Estimates for ideal, clean interfaces

P-6m2 TaN(10-11) on P-4m2 Ga2AsP(100) [zincblende (110)] | ML-predicted r²SCAN+rVV10 (remark: this method failed a lab check: work of separation) | work of separation (WoS) 2.76 J/m^2
tetragonal Ti5Te4(100)/orthorhombic Sc2S3(001) | ML-predicted r²SCAN+rVV10 (remark: this method failed a lab check: work of separation) | work of separation (WoS) 0.75 J/m^2
body-centered cubic W(110)/InSe(0001) [P-6m2] | ML-predicted r²SCAN+rVV10 (remark: this method failed a lab check: work of separation) | work of separation (WoS) 1.53 J/m^2
Fm-3m TaN(100) on Pm-3m MgPd(111) | ML-predicted r²SCAN+rVV10 | work of separation (WoS) 1.98 J/m^2
rhombohedral LiNbO3(11-20)/tetragonal LuVO4(110) | ML-predicted r²SCAN+rVV10 | work of separation (WoS) 1.63 J/m^2
Pnma BaI2(001) on Fdd2 PtF4(010) | ML-predicted r²SCAN+rVV10 | work of separation (WoS) 1.05 J/m^2
Pt3Sn(111) on top of OsB2(210) | ML-predicted r²SCAN+rVV10 (remark: this method has passed no lab check, and failed one on pairs that react) | interfacial cleavage energy 3.06 J/m^2
CaCu5-type YCo5(0001)/hexagonal BaAg5(0001) | ML-predicted r²SCAN+rVV10 | work of separation (WoS) 2.72 J/m^2